{"formula": "Te6Sn2Sb", "sg": "C2/m", "xc": "ML-r²SCAN", "R at λ = 550 nm [%]": 51.4}